# Predictions of a model fitted to DFT for materials that may not exist

crystal & space group & theory & ωp [eV] \\
\hline
Hf4Al4C7 & P-3m1 & ML-r2SCAN & 2.7 \\
Sr3LaGa & Pmmn & ML-r2SCAN & 1.5 \\
Ca2Ag3Zn & P63/mmc & ML-r2SCAN & 4.6 \\
La6Ga5Ge2Ir3Pt3 & P3m1 & ML-r2SCAN & 2.8 \\
Y2PtCu3Al4 & P-4m2 & ML-r2SCAN & 5.2 \\
Sr4Zn & I4/m & ML-r2SCAN & 2.8 \\
TbMn6Fe6B6 & Imm2 & ML-r2SCAN & 2.0 \\
BaNi2Sn2 & P4/mbm & ML-r2SCAN & 3.4 \\
InMo3N5 & Pmm2 & ML-r2SCAN & 2.4 \\
Y2Ti2Ga2Rh3 & P4mm & ML-r2SCAN & 2.8 \\
Ba3LaIn12Pt4 & P-42c & ML-r2SCAN & 3.2 \\
La2SbZn3Ga4 & P-4m2 & ML-r2SCAN & 3.9 \\
Sc3TlIn2Bi2Pd & P-62m & ML-r2SCAN & 2.5 \\
Ti18Mn5In4Ga6Au12 & P3m1 & ML-r2SCAN & 1.6 \\
Pd14NiTe & Amm2 & ML-r2SCAN & 3.1 \\
Ba3In4Bi2 & C2/m & ML-r2SCAN+rVV10 & 1.7 \\
Mg3ZnAl3Ge2 & P-62m & ML-r2SCAN & 5.0 \\
Ca3Lu2Cr7Si3Ag2 & P63/m & ML-r2SCAN & 1.7 \\
Hf2TiRu3 & P4/mmm & ML-r2SCAN & 4.1 \\
Zr6Al2Fe10B2Mo3 & Pmma & ML-r2SCAN & 1.7 \\
Mn2Mo5 & C2/m & ML-r2SCAN & 3.6 \\
Y10Al3Hg7Sb10As7 & P-3m1 & ML-r2SCAN & 1.4 \\
Sc2Ni4Ga3Ge & P-4m2 & ML-r2SCAN & 4.4 \\
Y2GaCu2Si4Ni & R3 & ML-r2SCAN & 3.5 \\